Properties predicted by machine learning for materials that may not exist:

According to an ML model of a dielectric-dependent hybrid + spin-orbit coupling, β-AlInxGa1−xO3 (x = 0.25)/β-Al0.25In0.25Ga1.5O3 grown on β-Al1.25In0.25Ga0.5O3(−201) (remark: this method failed a lab check) has a valence band discontinuity ΔEv (positive if higher in β-AlIn0.25Ga0.75O3) of -0.19 eV. According to ML-DFT-r2SCAN, orthorhombic Re3O3N2(100) (space group #63) has a surface formation energy of 1.44 J/m^2. According to ML-DFT-r2SCAN, a-Sr0.37Si0.35Al0.28O1.49 (remark: a learned potential made the glass) has a predicted band gap including tail states of 4.21 eV. At the ML-DFT-r2SCAN level, rhombohedral Co3AuSb12 (space group #148) shows a free-carrier plasma frequency of 2.28 eV. According to ML-r2SCAN+U and HSE06, triclinic ordered MgW0.5Mo0.5O3 (space group #1) has a static εr of 15.7. According to ML-r2SCAN+rVV10 with HSE06 band edges, the C(As) defect in monoclinic Ba3As14 (space group #14) (remark: further charges may be stable) has an E(0/−) - E_VBM of 0.54 eV. According to ML-r2SCAN+rVV10, CuPd(110) bonded to MoN-ended δ-MoN-type MoN(11−20) (remark: this method failed a lab check) has a work of separation W_sep of 3.19 J/m^2. At the ML-r2SCAN+rVV10 with HSE06 band edges level, Pnma Fe3C(110) on Cmc21 HfGeTe4(010) (remark: this method failed a lab check) shows an electron Schottky barrier of 0.37 eV. At the ML-DFT-HSE06 level, SrAg2HfF8 (space group Pmmm) shows a predicted energy band gap of 4.43 eV. At the ML-DFT-r2SCAN level, a largely disordered CdPt electrode on a-Al2O3, with 4.5 interfacial O atoms per nm² (remark: a learned potential made the glass) shows a work of adhesion Wad for rigid separation of 2.80 J/m^2. According to ML-r2SCAN+rVV10, a-As0.05Sb0.37Te0.58 (remark: a learned potential made the glass) has a Young modulus of 20.6 GPa. According to ML-DFT-r2SCAN, a-Te0.76W0.17Al0.07O2.135 (remark: a learned potential made the glass) has a static k value of 21.6.